Machine-learning estimates, not calculations

* Ti(0001) on a ZrSiO₄(100) (zircon type) substrate: ML-predicted r2SCAN+rVV10 (remark: this method failed a lab check: a work of adhesion's change between two substrates) reversible work per unit area to separate the interface into two free surfaces 2.11 J m⁻²
* Im-3m Nb(111) on Fm-3m AgBr(111): ML-predicted r2SCAN+rVV10 (remark: this method failed a lab check: work of separation) work per unit area to separate the interface into two free surfaces 2.14 J m⁻²